Formula	Space group	Method	Bare plasma frequency ωpl [eV]
Ba8 Ge1 Rh6 Si1	No. 14	ML-DFT-r2SCAN	1.43
Al6 Ba4 Nb1 Ta1	No. 216	ML-DFT-r2SCAN	1.97
Al3 Ca12 Mg1	No. 123	ML-DFT-r2SCAN	2.53
Co1 Fe3 P4	No. 6	ML-DFT-r2SCAN	2.11
AlSb3AsIr2Rh4	Cm	ML-DFT-r2SCAN	3.30
Pd8 Ti1 Zn2	No. 12	ML-DFT-r2SCAN	3.18
Al1 As8 Mg1 Rh6 Y4	No. 2	ML-DFT-r2SCAN	2.55
WCo	Cm	ML-DFT-r2SCAN	2.75
MgRu5In6	C2/m	ML-DFT-r2SCAN	2.50
Eu1 Nb2 O6	No. 123	ML-DFT-r2SCAN	1.33
Ni2 Y1 Zn1	No. 51	ML-DFT-r2SCAN	4.03
CsReBr6	F-43m	ML-r2SCAN+rVV10	0.95
Ge11 Ho4 Nb6 Ta4	No. 99	ML-DFT-r2SCAN	2.59
Au1 Ge2 Si1 Sr2	No. 69	ML-DFT-r2SCAN	1.67
Al11 Sc9 Zr4	No. 65	ML-DFT-r2SCAN	2.28
ZrTa3C4	Cmmm	ML-DFT-r2SCAN	6.82